Learned estimates of DFT results for materials that may not exist (not calculations):

ML-HSE06 run on DyFe3Te4 (space group C2/m, No. 12) (remark: 4f levels left out) finished: estimated band gap = 0.59 eV
ML-PBEsol run on GaPb2Si (001) (space group I-42d, No. 122) finished: surface energy = 0.52 J m-2
ML-r2SCAN+rVV10 run on Rh(001)/Mo2N(100) interface (remark: this method failed a lab check) finished: interfacial work of separation = 4.48 J m-2
ML-r2SCAN run on amorphous Y2O3/CaO-doped SiO2 (17 mol% Y2O3 and 5.8 mol% CaO) (remark: a learned potential made the glass) finished: DC dielectric constant = 7.9
ML-r2SCAN run on NiSc (10-14) (space group R-3m, No. 166) finished: vacuum work function = 3.29 eV
ML-r2SCAN run on Ca2ClNa19O7Se6 (space group C2/m, No. 12) finished: electronic contribution to the dielectric constant from r2SCAN = 3.53
ML-r2SCAN run on amorphous Al2O3-MgO-SiO2 (31.2 mol% SiO2 and 25 mol% Al2O3, balance MgO) (remark: a learned potential made the glass) finished: estimated E_g including tail states = 4.07 eV
ML-r2SCAN run on AgOsP4Pb4Rb3 (space group C2, No. 5) finished: bulk modulus = 21.0 GPa